Machine-learning estimates, not calculations

surrogate HSE06 predicts that the lutetium–nitrogen complex (Lu_Hf–N_O) in ferroelectric orthorhombic hafnium oxide has an E_bind for Fermi level at the host's own trapped hole's level (energy cost of separating the pair) of 0.33 eV.

surrogate HSE06 gives the titanium–beryllium complex (Ti_Si–Be_i) in 4H-silicon carbide (remark: shallow levels aren't counted) a donor ionization energy (0/+1) of 1.05 eV.

estimated HSE06 predicts that the tin–iron complex (Sn_Si–Fe_i) in low quartz (silica) (remark: shallow levels aren't counted) has a (-2/-1) CTL below the CBM of 0.36 eV.